Machine-learning estimates, not calculations

Calculations on a nearest-neighbor O_i–O_N pair in GaN with estimated HSE06 yield a complex binding energy ((O_N-O_i)⁻ from O_N⁺ + O_i²⁻, energy cost of separating the pair) of 2.2 eV.

With estimated HSE06, we obtain for a nearest-neighbor Te_C–N_C pair in 4H-SiC (#186) a complex binding energy ((N_C-Te_C)⁰ from N_C⁺ + Te_C⁰ + e⁻, energy cost of separating the pair) of 0.52 eV.

With estimated HSE06, we obtain for Al on Zn's site next to P on O's site in wurtzite ZnO (P63mc) a complex binding energy ((Al_Zn-P_O)²⁺ from Al_Zn⁺ + P_O⁺, energy cost of separating the pair) of -0.7 eV.

Calculations on a nearest-neighbor Si_Al–B_Al pair in α-Al2O3 (#167) with estimated HSE06 yield a complex binding energy ((B_Al-Si_Al)⁻ from B_Al⁰ + Si_Al⁻, energy cost of separating the pair) of 1.52 eV.

With estimated HSE06, we obtain for a nearest-neighbor Cr_i–As_N pair in AlN a complex binding energy ((As_N-Cr_i)⁻ from As_N⁰ + Cr_i⁻, energy cost of separating the pair) of 0.67 eV.

With estimated HSE06, we obtain for a nearest-neighbor W_Ga–Be_Ga pair in monoclinic Ga2O3 a complex binding energy (n-type limit, EF = Ec, energy cost of separating the pair) of 0.08 eV.

With ML-HSE06, we obtain for interstitial Li next to interstitial Si in diamond cubic Si (Fd-3m) a complex binding energy ((Li_i-Si_i)⁰ from Li_i⁺ + Si_i⁻, energy cost of separating the pair) of 1.16 eV.